README: all listed values are machine-learned estimates of what the stated method would give and should not be cited as calculations or measurements. Some random noise has been added.

The interfacial work of separation that estimated r2SCAN assigns to the Ru(0001)/Sr-ended SrSnO3(010) (orthorhombic perovskite structure) interface with 10.2 H atoms per square nanometre (remark: not checked against measurements) is 0.6 J/m2.
Estimated r2SCAN+rVV10 relaxed work of separation for the Ag(001)/Ti-ended Mn5Si3-type Ti5Si3(0001) interface after the addition of an amount of F equivalent to 1.08 ML (remark: this method has passed no lab check, and failed one on pairs that react): 0.79 J/m².
The relaxed adhesion energy (work per area to split the interface, minimized over which surface keeps the impurity) for V-ended V3Si(111) (A15 structure) covered first with 13.2 atoms of B per square nanometre and then with Zn(0001) (remark: this method has passed no lab check, and failed one on pairs that react), according to estimated r2SCAN+rVV10, is 1.9 J/m2.
With the estimated r2SCAN functional, the relaxed separation work (lower of the values for leaving the impurity on the film or on the substrate) for Au(111) on LaScO3(001) (orthorhombic perovskite structure) with 1.1e15 atoms/cm² of F where the two meet (remark: not checked against measurements) works out to 0.5 J/m2.
For reference, the estimated r2SCAN relaxed separation work for Sn(100) in contact with α-MoB-type MoB(110) across an interface containing 2.7 atoms of O per square nanometre (remark: not checked against measurements) is 1.12 J/m².
For an interface holding P at 9.0 atoms per nm² between Au(001) and rock salt-type NaCl(001) (remark: not checked against measurements), the estimated r2SCAN relaxed work of separation (cost per unit area of detaching the film, with the impurity on the more favourable face) is 0.2 J/m².
